Estimates, from a fitted model

For each compound: ML-estimated bulk modulus [GPa]; ML-estimated enthalpy of formation ΔH_f [eV per atom]; ML-estimated highest optical phonon frequency [cm⁻¹]
Ni0.8835Pt0.0465Se (P6_3/mmc): 98 -0.38 235
Mg5Ge3O12: 134 -2.65 810
BaCuO2 (Pmna): 81 -1.88 553
Lu2Zr4GeN6: 200 -1.79 603
Ne0.8Pd0.2: 4.59 -0.72 1056
CoSiTe (P4/nmm): 104 -0.29 434
Mn2N: 144 -0.38 575
FeSi(OH)6 (P4_2/n): 69 -1.56 3111
Cd5GaHoTe8: 34.7 -0.64 197
PtGe0.3Si0.7 (P2_13): 184 -0.54 394
Sn2ScO: 74 -1.55 398
Rb3FeBr5: 14.7 -1.64 193
CeGeO4: 171 -2.84 760
Sr(HO)2: 31.8 -2.01 3942
MnMoN2: 221 -0.59 659
Ga2SiO5: 147 -2.61 1087
B5GeH10: 10.9 -0.04 2769
Zr3N (P6_322): 138 -1.07 512
LaNO4 (I4_1/amd): 73 -1.82 1343
Al0.16Fe0.84O2H: 140 -1.63 1870
CuPt2S3 (Pnma): 114 -0.37 399
HgSb2O4: 36.4 -1.21 683
B2Se3: 18.3 -0.23 903
Rb2KYbF6: 37.4 -3.54 448